Machine-learning estimates, not calculations

Within ML-hybrid DFT (HSE06), As<sub>i</sub> migration in 3C-CSi (-1 charge state) is found to have a migration barrier of 1.83 eV.